Estimates, from a fitted model

For each compound: ML-estimated bulk modulus [GPa]; ML-estimated atomic volume [Å³/atom]
Al$_{2}$Si$_{0.935}$O$_{5.37}$F$_{0.63}$H$_{0.408}$ | 164 9.43
InNiO2F | 150 11.27
AlNi$_{3}$C (space group Pm$\bar{3}$m) | 181 10.48
Hg$_{2}$Pb$_{3}$Cl | 37.2 27.7
EuO2 (space group Fm-3m) | 172 13.04
TiFe$_{0.98}$Ru$_{0.02}$H$_{1.94}$ | 159 7.85
LiSc(GeO3)2 (space group C2/c) | 100 11.82
Sr$_{2}$TiSiO$_{6}$ (space group Fm$\bar{3}$m) | 183 10.94
Ta$_{8}$H$_{2}$Ca$_{3}$O$_{10}$ | 189 12.29
Ru3Ge | 262 13.72
YGa$_{4}$ (space group P4/mbm) | 75 19.12
LaNb$_{6}$CoO$_{18}$ | 167 12.16
ZrTeNb | 56 22.1
AlBPt$_{3}$ | 233 13.26
Ba$_{4}$Nb$_{2}$O$_{9}$ | 72 17.85
Rb$_{4}$V$_{11}$O$_{30}$ | 52 14.32